* glassy 60MgO–34.7SiO2–5.3Sc2O3 (mol%): ML-DFT (r2SCAN) (remark: a learned potential made the glass) formation energy per atom (ΔEf) -3.00 eV/atom
* glassy As42Se5Te53: ML-r2SCAN+D3 (remark: a learned potential made the glass) formation energy per atom (ΔEf) 0.12 eV/atom
* glassy Ga44Se56: ML-r2SCAN+D3 (remark: a learned potential made the glass) formation energy per atom (ΔEf) -0.64 eV/atom
* glassy 67.1SiO2–24.2La2O3–8.7TiO2 (mol%): ML-DFT (r2SCAN) (remark: a learned potential made the glass) formation energy per atom (ΔEf) -3.29 eV/atom
* glassy 75SiO2–15La2O3–5.6Y2O3–4.4Ga2O3 (mol%): ML-DFT (r2SCAN) (remark: a learned potential made the glass) formation energy per atom (ΔEf) -3.17 eV/atom
* glassy Ge29Si22Se26Te23: ML-r2SCAN+D3 (remark: a learned potential made the glass) formation energy per atom (ΔEf) -0.04 eV/atom
* glassy Si0.93Sr0.07O1.153N0.518: ML-DFT (r2SCAN) (remark: a learned potential made the glass) formation energy per atom (ΔEf) -2.27 eV/atom
* glassy 29.9Al2O3–34.7SiO2–26.4MgO–9La2O3 (mol%): ML-DFT (r2SCAN) (remark: a learned potential made the glass) formation energy per atom (ΔEf) -3.14 eV/atom
* Si–Y–Sc–O–N glass (30.2 at.% Si, 4.1 at.% Y, 2.6 at.% Sc, 48.6 at.% O and 14.5 at.% N): ML-DFT (r2SCAN) (remark: a learned potential made the glass) formation energy per atom (ΔEf) -2.55 eV/atom
* glassy 31Ta2O5–21.6Al2O3–19.8Y2O3–27.6SiO2 (mol%): ML-DFT (r2SCAN) (remark: a learned potential made the glass) formation energy per atom (ΔEf) -3.19 eV/atom
* glassy Si0.67Al0.26Sc0.07O1.404N0.288: ML-DFT (r2SCAN) (remark: a learned potential made the glass) formation energy per atom (ΔEf) -2.64 eV/atom
* glassy 62.5MgO–13.6Al2O3–23.9SiO2 (mol%): ML-DFT (r2SCAN) (remark: a learned potential made the glass) formation energy per atom (ΔEf) -2.95 eV/atom
* amorphous As33Si13Se54: ML-r2SCAN+D3 (remark: a learned potential made the glass) formation energy per atom (ΔEf) -0.15 eV/atom
* amorphous As86Sc14 oxide: ML-DFT (r2SCAN) (remark: a learned potential made the glass) formation energy per atom (ΔEf) -2.03 eV/atom
* glassy 46.2Sc2O3–24.8Ta2O5–29.1SiO2 (mol%): ML-DFT (r2SCAN) (remark: a learned potential made the glass) formation energy per atom (ΔEf) -3.27 eV/atom
* amorphous Y54Si38Ta8 oxide: ML-DFT (r2SCAN) (remark: a learned potential made the glass) formation energy per atom (ΔEf) -3.42 eV/atom